Estimates, from a fitted model

Columns: ML-estimated Knoop hardness [GPa]; ML-estimated bulk modulus [GPa]; ML-estimated enthalpy of formation [eV/atom]
NbMg0.01Ti0.99Zr = 2.66 109 -0.04
Nb0.63Zr0.37C2 (space group P6/mmm) = 25.3 240 -0.41
TiPtZr = 6.6 168 -0.84
Ta5CB2 (space group I4/mcm) = 23.8 285 -0.69
CuCeSrS3 = 2.57 58 -1.95
BIr3 = 11.2 339 -0.18
Sc0.7Mn0.3Rh3 = 2.84 206 -0.48
SiBW = 21.1 266 -0.35